Summary
tetragonal Hf2ZnSb2Pd (I-42d, tetragonal)
ML-estimated Vickers hardness H_V: 517 HV
Summary
La0.32Nd0.68B6 (Pm-3m)
ML-estimated Vickers hardness H_V: 1914 HV
Summary
tetragonal CdHfAs2 (I-42d, tetragonal)
ML-estimated Vickers hardness H_V: 633 HV
Summary
CMo
ML-estimated Vickers hardness H_V: 1314 HV